# Values estimated by a neural network (not simulated directly)

| formula | theory | remark | φ_Bn [eV] |
|---|---|---|---|
| Ba3GeO(010) contacted by Nb(100) | ML-r2SCAN+rVV10 with HSE06 band edges | this method failed a lab check | 0.5 |
| P63/mmc MnSb(10-11) on R3m ZrCl2(0001) | ML-r2SCAN+rVV10 with HSE06 band edges | this method failed a lab check | 0.5 |